Machine-learning estimates, not calculations

At the ML-predicted HSE06 level, a complex of a N atom occupying an O site and a N_i interstitial in α-quartz SiO2 (remark: shallow levels aren't counted) shows a transition level for 0/-2 relative to the VBM of 5.59 eV. According to estimated HSE06, the Ba_Sn-I_O complex in rutile SnO2 has a binding energy of the +3 complex of 2.58 eV. According to surrogate HSE06, a complex of Fe in place of one In atom and interstitial Mn in bixbyite In2O3 in Ia-3 has a binding energy, neutral complex from neutral partners of 1.2 eV. According to estimated HSE06, Sb on Zr's site next to a vacancy of Zr in monoclinic ZrO2 (remark: shallow levels aren't counted) has a location of ε(-3/-5) above the valence band edge of 4.27 eV. According to estimated HSE06, the Au_Si substitutional defect with Zn substituting for Si as its nearest neighbour in diamond cubic Si in Fd-3m has a pair binding energy at total charge -1 of 1.61 eV. According to ML-predicted HSE06, the Cr_i-N_i pair in monoclinic HfO2 has a complex binding energy, Cr_i(+3) + N_i(+1) → Cr_i–N_i(+4) of -0.21 eV. According to estimated HSE06, a Si atom occupying a C site beside Cu at a Si site in 4H-SiC has a neutral-state association energy of 1.72 eV. At the ML-estimated HSE06 level, the S_O-Na_i pair in rock-salt MgO (remark: shallow levels aren't counted) shows a ε(+3/+1) above the valence band maximum of 0.25 eV.